BGeTe (P-3m1, trigonal) / ML-r2SCAN and r2SCAN+rVV10 / electronic permittivity 11
Ag2BaS2Se2Si (C2, monoclinic) / ML-DFT-HSE06 / electronic permittivity 5.8
lithium gallium titanium oxide (LiGaTi2O6) (Cm, monoclinic) / ML-DFT-r2SCAN / electronic permittivity by r2SCAN 4.7
thallium lead hafnium sulfide (Tl2PbHfS4) (C2/c, monoclinic) / ML-DFT-r2SCAN / electronic permittivity by r2SCAN 9
KTiSn2O6 (P-1) / ML-r2SCAN+U and HSE06 / electronic permittivity 3.5
nickel tin oxide (NiSn2O5) (C2/c, monoclinic) / ML-HSE06, on the structure from r2SCAN / electronic permittivity 4.1
Ca2GeO4 (Fddd, orthorhombic) / ML-r2SCANh / electronic permittivity 3.0
potassium molybdenum oxide (KMoO2) (R-3m, rhombohedral) / ML-DFT-r2SCAN / electronic permittivity by r2SCAN 4.8
Zn2Ti3O8 (P63mc) / ML-r2SCAN+U / electronic permittivity 5.1
C3O14TaY4 (P1, triclinic) / ML-DFT-HSE06 / electronic permittivity 3.5
C3Ca3Se (P-6m2, hexagonal) / ML-DFT-HSE06 / electronic permittivity 5.2
Hf5Zn2Si8Ge2O32 (R-3) / ML-DFT-r2SCAN / electronic permittivity 3.4
Li6LaAs3 (P2/c) / ML-DFT-r2SCAN / electronic permittivity 9
NiO8Sr2V2 (P21/c, monoclinic) / ML-r2SCAN+U and HSE06 / electronic permittivity 3.6
yttrium copper lead sulfide (YCuPbS3) (P21/m, monoclinic) / ML-DFT-HSE06 / electronic permittivity 7.4
GeS2 (F222, orthorhombic) / ML-DFT-r2SCAN / electronic permittivity 4.8
Co3Nb3O18Sn2Ti (P42nm, tetragonal) / ML-r2SCAN+U / electronic permittivity 6.4
Rb2CaCdBr6 (P31m) / ML-DFT-r2SCAN / electronic permittivity by r2SCAN 3.0
Ge4SiO6 (Cc) / ML-r2SCAN and r2SCAN+rVV10 / electronic permittivity 4.1
nickel zinc tungsten oxide (NiZn3W4O16) (P2, monoclinic) / ML-DFT-HSE06 / electronic permittivity 4.6
Ge3O8Sr2 (C2/m, monoclinic) / ML-DFT-r2SCAN / electronic permittivity 3.4
ZnNiF8 (C2/c) / ML-r2SCAN and HSE06 / electronic permittivity 3.0
cesium cobalt oxide (CsCoO2) (P4/nmm, tetragonal) / ML-r2SCAN+U and HSE06 / electronic permittivity 3.7
Cd3Cl2N2Zn (I4122, tetragonal) / ML-DFT-r2SCAN / electronic permittivity 5.1
Y3AlVS7 (P63) / ML-DFT-HSE06 / electronic permittivity 6.3
Sc3MnGaSe7 (P63) / ML-r2SCAN+rVV10 and HSE06 / electronic permittivity 8
gold gallium selenide (AuGaSe2) (Pna21, orthorhombic) / ML-DFT-HSE06 / electronic permittivity 7.8
platinum chromium niobium oxide (PtCrNbO6) (P312, trigonal) / ML-DFT-r2SCAN / electronic permittivity by r2SCAN 7.8
K2SbAsSe4 (P-6) / ML-DFT-r2SCAN / electronic permittivity by r2SCAN 6.6
CuBeAlGe2S7 (P31) / ML-DFT-r2SCAN / electronic permittivity by r2SCAN 6.2
nickel gallium tin sulfide (NiGaSnS4) (I-4, tetragonal) / ML-DFT-r2SCAN / electronic permittivity by r2SCAN 8
ordered Mg0.5Cd0.5Se (Pmc21, orthorhombic) / ML-DFT-r2SCAN / electronic permittivity 5.1